Estimated by a model fitted to DFT

ML-predicted HSE06 gives La occupying one Al site adjacent to one P atom in place of a host O atom in alpha-Al2O3 (R-3c) a complex binding energy, La_Al(0) + P_O(+5) → La_Al–P_O(+5) of 2.2 eV.
surrogate HSE06 predicts that the Ba-on-Zn substitution and Mg on the Zn sublattice on neighbouring sites in wurtzite ZnO has a binding energy (positive if they attract) (Fermi level at mid-gap) of 0.02 eV.
surrogate HSE06 predicts that Ga on Ge's site next to Sn on Ge's site in rutile GeO2 has a binding energy for E_F pinned at mid-gap of -0.03 eV.
surrogate HSE06 gives Sc on the Ga site paired with a Si_Ga substitution in monoclinic Ga2O3 a pair binding energy for a Fermi level at the host's own trapped hole's level of 0.07 eV.
estimated HSE06 predicts that a single Ca atom replacing Hf adjacent to As at a site normally held by Hf in monoclinic HfO2 has a pair binding energy for a Fermi level at the conduction band's bottom of -0.94 eV.
surrogate HSE06 gives Re in place of one Si atom paired with a Cu interstitial in α-quartz SiO2 (P3221) a pair binding energy at total charge +4 of -2.11 eV.
ML-HSE06 gives a Mn_i interstitial beside an In_Zn substitution in zinc-blende ZnSe (F-43m) a binding energy at E_F = mid-gap of -0.27 eV.
estimated HSE gives As on C's site next to vanadium (V, which isn't a vacancy) on Si's site in 4H-SiC (P63mc) an E_bind for neutral pair from neutral constituents (energy cost of separating the pair) of 2.37 eV.